Estimates, from a fitted model

ML-estimated Debye temperature [kelvins]:
Bi2NiPt: 180
Ca6Ti3ZnPdO15: 516
GdGaCu4: 319
ErMgGa (P-62m): 331
Ta1.1Ru0.9: 319
V0.97Sb1.97Pb0.03: 254
Pd2Se2O: 206
Cs0.98Rb0.02AuC2: 150
LaSi2B2 (I4/mmm): 537
KI0.9Br0.1O2F2: 203
TlPd5Pt: 242
Cr2AlO: 515
CeCo2B2C (I4/mmm): 498
Ag3Sn0.98Pb0.02: 202
La0.98Ce0.02Os2Al9.74: 393
AuC2: 258
MgMn2Sb: 281
Ti2Mn3Ag9As7: 216
YbMgCr5O10 (P21/c): 565
BaSbSe3: 177
SrBe2P2 (P-3m1): 515
BaSn2Sb2: 196
EuAsPt3: 183
Ce2CoS4: 295
GdB2: 559
MgIr12: 390
NiB2Si2O8: 810
CuRh2Se3.78Te0.22: 194
Ca0.71Eu0.29Ga2: 287
SrNiB3 (I4mm): 560
Fe3Lu2P5: 442
SiNiIr2 (Fmmm): 295